ML estimates for possibly hypothetical materials (not calculations)

crystal	space group	system	theory	remark	result
amorphous Hf88Sc12 oxynitride with 21% N	-	-	ML-r2SCAN+rVV10	a learned potential made the glass	volumetric mass density 9.2 g/cm3
TlBeCrS3	Cmcm	Br on S's site	ML-HSE	further charges may be stable	(0/+) donor level above the valence band 1.6 eV
interface of AlSb with InPSb (Sb fraction 0.3125) on a (001) InP substrate	-	-	ML-HSE06 + spin-orbit coupling	this method failed a lab check	VBO (AlSb relative to InP0.6875Sb0.3125) 0.1 eV
Ni2HfSb	P63/mmc	neutral Hf vacancy, Hf-rich	ML-r2SCAN+rVV10	-	formation enthalpy 3.5 eV
CdCl2(0001)/SiO2(001) (P41212) junction, fit 2	-	-	ML-r2SCAN+rVV10 with HSE06 band edges	-	VBO (CdCl2 relative to SiO2) 0.7 eV
Co1 O2 Tl1(221) slab	Cmmm	-	ML-r²SCAN	-	surface energy 0.3 J m⁻²
Ag1 Au1 Mo4 O14	I4	Ag and Au on each other's sites, charge: 0	ML-r²SCAN	-	close anti-site pair energy 0.7 eV
Fe2O3	Ia-3	(111) surface	ML-r²SCAN	-	E_vac − E_VBM 5.9 eV
Bi2MnF8	C2/m	-	ML-HSE	-	optical permittivity ε_opt 2.9
Ag2 Ba1 Si1 Te4	I222	interstitial Li atom	an ML model of the study of a defect (r2SCAN+rVV10, against HSE06's band edges)	further charges may be stable	formation energy of the defect with the Fermi level at mid-gap, under growth conditions that favour it 1.1 eV
B1 Ga1 Li2 Se4	I-4	-	an ML model of a calculation of effective masses (r2SCAN on HSE06's structure, without spin-orbit coupling)	-	avg. m_h* 0.7 m₀
Ba2 S1 Se1	R-3m	Sr dopant on a Ba site	ML-r2SCAN+rVV10 with HSE06 band edges	further charges may be stable	(0/+) donor level above the valence band 0.0 eV
Sr2NI(0001) on top of CaS(100)	-	-	ML-r2SCAN+rVV10	this method failed a lab check	interfacial work of separation 0.2 J m⁻²
glassy Zr40Cu44N16	-	-	ML-r²SCAN	a learned potential made the glass	ΔE_f -0.5 eV/atom
glassy Si0.74B0.16Sn0.1O0.843N0.718	-	-	ML-r2SCAN with HSE06's shift	a learned potential made the glass; this method failed a lab check	predicted Tauc-plot optical bandgap 4.2 eV
Ba15 O48 Pb1 Ti12 Zr4	Cm	-	ML-HSE	-	predicted E_gap 3.6 eV
interface of SiGe (Ge fraction 0.8125) with SiGe (Ge fraction 0.9375) on a (001) Si0.125Ge0.875 substrate	-	-	ML-HSE06 + spin-orbit coupling	this method failed a lab check	VBO (Si0.1875Ge0.8125 relative to Si0.0625Ge0.9375) -0.1 eV
Mg3Nb2V3O8	R-3m	neutral O vacancy, O-rich	ML-r2SCAN+U	-	formation enthalpy 5.9 eV
C13H13ClN2O4	P-1	-	ML-r2SCAN+rVV10	-	hole eff. mass 10 m₀
B2 P1 Sb1	P-4m2	B vacancy (V_{B}) diffusion, ion charge: 3, path: the easiest	ML-r2SCAN+rVV10 on a learned potential's paths	-	activation energy for migration 2.9 eV
Ge1 Hg1 Na2 S4	I-42m	Na vacancy, in the growth limit that most favours this defect	ML-r2SCAN with HSE06 band edges	further charges may be stable	formation energy (E_F = E_g/2) 0.4 eV
glassy Sb46Co31N23 (ρ = 2.191 g/cm³)	-	-	ML-r2SCAN+rVV10	a learned potential made the glass	modulus of elasticity 66 GPa
NbAs(001)/SrO(100) stack, fit 2	-	-	ML-r2SCAN+rVV10 with HSE06 band edges	this method failed a lab check	electron barrier height 0.8 eV
Sc2Se3 (scandium(III) selenide)	Fddd	Eu dopant on a Sc site	ML-HSE	further charges may be stable	(-/0) acceptor level above the valence band 0.8 eV